Surrogate-model predictions for materials that may not exist (not simulated directly)

ML-DFT-r2SCAN run on Fe0.7Co0.15P0.15 amorphous alloy (remark: a learned potential made the glass) finished: per-atom formation energy = -0.07 eV per atom
ML-DFT-r2SCAN run on CuRhNbO6 (P-31c) finished: incompressibility = 156 GPa
ML-DFT-r2SCAN run on H in Ag at 600 K finished: grain boundary segregation free energy = 0.00 eV
ML-DFT-r2SCAN run on NaCrO2 (Pnma), (101) surface finished: surface energy γ = 1.24 J/m²
ML-r2SCANh run on KNbSi3O9 (P-6c2) finished: optical dielectric constant = 2.75
ML-DFT-r2SCAN run on Zr2PdPt (Pmn21) finished: estimated bandgap energy = 0.00 eV
ML-DFT-r2SCAN run on CoRh3P4 (Pm) finished: incompressibility = 191 GPa
ML-DFT-r2SCAN run on Ca2Y15AgTe12 (P-3m1) finished: formation energy = -1.35 eV per atom
ML-DFT-r2SCAN run on Sr2PtCuN (P4/mmm) finished: formation energy = -0.61 eV per atom
ML-r2SCAN+rVV10 run on FeB12N11O54 (P1) finished: incompressibility = 23.8 GPa
ML-RPBE run on Nd2InO3 (P-3m1), (0001) face finished: RPBE-calculated adsorption energy E_ads for CO = -0.32 eV
ML-r2SCAN+rVV10 run on BaAg5(10-10) [P6/mmm]/Ti3AlC2(0001) [P63/mmc] (remark: this method failed a lab check) finished: separation work = 2.95 J/m²
ML-r2SCAN+U, with HSE06's ε∞ run on Be2NiO4 (P4122) finished: εs = 9.8
ML-DFT-HSE06 run on ordered CuGa0.5Al0.5Se2 (I-42m), silicon replacing aluminum (remark: further charges may be stable) finished: ε(+1/0) − Ev = 1.38 eV
ML-r2SCAN0 run on Sr2Dy4Zr3N2O11 (P1) finished: εs = 21.3
ML-r2SCAN+U run on MnCrNi5Te3O15 (Amm2) finished: hole mass = 9.8 m_0
ML-r2SCAN+rVV10 run on Ba8AuO2 (P4/mmm) finished: rigidity modulus = 7.1 GPa
ML-r2SCAN with HSE06 band edges run on barium aluminum oxide (P63), interstitial hydrogen, in the growth regime where the defect forms most readily (remark: further charges may be stable) finished: formation energy with the Fermi level at midgap = 1.00 eV
ML-r2SCAN with HSE06 band edges run on Ru2Si on β-Ga2O3(001) (remark: this method failed a lab check) finished: Ec − EF at the interface = 0.60 eV
ML-DFT-r2SCAN run on RhVO4 (I41md), at 300 K finished: isotopically pure lattice thermal conductivity = 9.5 W/m-K
ML-DFT-r2SCAN run on CuHf4N3 (R-3m), (11-23) face finished: *HCOO adsorption energy ΔE from r2SCAN = -3.72 eV
ML-r2SCAN+rVV10 with HSE06 band edges run on AgAl5S8 (F-43m), silver self-interstitial (remark: further charges may be stable) finished: ε(+1/0) − Ev = 2.39 eV
ML-r2SCAN+rVV10 run on Ba2ZnN2(001) [I4/mmm]/Al2O3(100) [C2/m] (remark: this method failed a lab check) finished: separation work = 0.89 J/m²
ML-DFT-HSE06 run on BaZnGe (P4/nmm) finished: estimated bandgap energy = 0.00 eV